- In0.3125Ga0.6875As0.25Sb0.75/AlGaSb (25% Al) heterojunction, (001) orientation, at the in-plane lattice constant of InAs: ML-HSE06 + SOC (remark: this method failed a lab check) hole barrier from the first layer into the second 0.04 eV
- GaAsSb (68.75% Sb)/GaAsSb (81.25% Sb) heterojunction, (001) orientation, at the in-plane lattice constant of GaAs: ML-HSE06 + SOC (remark: this method failed a lab check) hole barrier from the first layer into the second -0.12 eV
- ZnCdSe (56.25% Zn)/ZnSeTe (62.5% Te) heterojunction, (110) orientation, at the in-plane lattice constant of InP: ML-HSE06 + SOC (remark: this method failed a lab check) hole barrier from the first layer into the second -0.67 eV
- GaSb/InAlAs (18.75% In) heterojunction, (001) orientation, at the in-plane lattice constant of GaSb: ML-HSE06 + SOC (remark: this method failed a lab check) hole barrier from the first layer into the second 0.77 eV
- In0.25Al0.125Ga0.625N/In0.0625Al0.8125Ga0.125N heterojunction, (0001) orientation, at the in-plane lattice constant of GaN: ML-HSE06 + SOC (remark: this method failed a lab check) hole barrier from the first layer into the second 0.64 eV
- In0.0625Ga0.9375As0.375Sb0.625/CdS0.75Te0.25 on InP(001): ML-HSE06 + SOC (remark: this method failed a lab check) hole barrier from the first layer into the second 1.18 eV
- In0.3125Ga0.6875As/InP on In0.375Al0.625As(001): ML-HSE06 + SOC (remark: this method failed a lab check) hole barrier from the first layer into the second 0.43 eV
- In0.5Al0.25Ga0.25As/Al0.3125Ga0.6875As0.75Sb0.25 heterojunction, (001) orientation, at the in-plane lattice constant of In0.375Al0.625As: ML-HSE06 + SOC (remark: this method failed a lab check) hole barrier from the first layer into the second -0.24 eV
- GaAs/In0.3125Al0.4375Ga0.25As on MgSe0.5625Te0.4375(110): ML-HSE06 + SOC (remark: this method failed a lab check) hole barrier from the first layer into the second 0.29 eV
- AlGaSb (6.25% Al)/In0.1875Al0.25Ga0.5625Sb heterojunction, (110) orientation, at the in-plane lattice constant of GaSb: ML-HSE06 + SOC (remark: this method failed a lab check) hole barrier from the first layer into the second 0.00 eV
- In0.75Ga0.25As0.8125Sb0.1875/In0.125Ga0.875P0.625Sb0.375 heterojunction, (001) orientation, at the in-plane lattice constant of InP: ML-HSE06 + SOC (remark: this method failed a lab check) hole barrier from the first layer into the second 0.05 eV
- In0.1875Al0.125Ga0.6875As0.5P0.5/Al0.625Ga0.375As0.6875P0.3125 heterojunction, (110) orientation, at the in-plane lattice constant of Hg0.3125Zn0.6875Se: ML-HSE06 + SOC (remark: this method failed a lab check) hole barrier from the first layer into the second 0.16 eV